| formula | functional | remark | electron Schottky barrier [eV] |
|---|---|---|---|
| V(110)/monolayer MoSSe (S side down) | ML-r2SCAN+rVV10 with HSE06 band edges | this method failed a lab check | 0.8 |